# Estimates from a network trained on simulations

indium iron oxide (In3FeO6) (Pmmn, No. 59) / ML-HSE06 / predicted E_gap: 2.7 eV
a-Sb5Te79Se16 / ML-r²SCAN+rVV10 (remark: a learned potential made the glass) / density: 5.6 g/cc
PbHf0.25Ti0.75O3/CaHfO3 on SrGeO3(001) / an ML model of a dielectric-dependent hybrid + SOC (remark: this method failed a lab check) / valence band offset Ev(first layer) − Ev(second layer): 1.4 eV
Co2FeAl(110) deposited on Li2AgSb(100) / ML-r²SCAN+rVV10 with HSE06 band edges (remark: this method failed a lab check) / Schottky barrier to the conduction band: 0.9 eV
niobium oxide (Nb2O5) (C2/m, No. 12), Cl_O center, at the chemical potential limit most favorable to the defect / ML-r²SCAN with HSE06 band edges (remark: further charges may be stable) / formation energy with the Fermi level at midgap: 0.1 eV
GeS2 (I-42d), Cl on S's site, in the growth that favours it most / ML-r²SCAN with HSE06 band edges (remark: further charges may be stable) / formation energy with the Fermi level at midgap: 1.1 eV
Pt11 Re2 Rh1 Sc2 Sn2(102) surface (P4mm, No. 99) / ML-r2SCAN / γ_surf: 1.8 J m-2
intermetallic La3Mn2Ga9(015) surface (Immm, No. 71) / ML-r2SCAN / γ_surf: 1.1 J m-2
barium tantalum fluoride (BaTaF7) (Pa-3, No. 205), O_F center / ML-r²SCAN with HSE06 band edges (remark: further charges may be stable) / acceptor level (0/1-) above Ev: 3.8 eV
a-Ge24Se35Te41 / ML-r²SCAN with HSE06's shift (remark: a learned potential made the glass; this method failed a lab check) / predicted Eg (Tauc): 1.0 eV
Zr2TiV3CuC3 (P4/mmm) / ML-r2SCAN / formation energy from the elements: -0.6 eV/atom
Li4In4Se6Cl2O25 (R-3) / ML-r2SCAN / hole effective mass: 15 mₑ